Predictions of a model fitted to DFT for known or invented materials (not calculations):

We ran ML-r²SCAN on a dilute Mn dopant in Hf in No. 194 and found that its enthalpy of dissolution of the solute from its elemental form is 0.42 eV.
We ran ML-r²SCAN on a dilute Ag dopant in bcc Ta and found that its enthalpy of dissolution of the solute from its elemental form is 1.00 eV.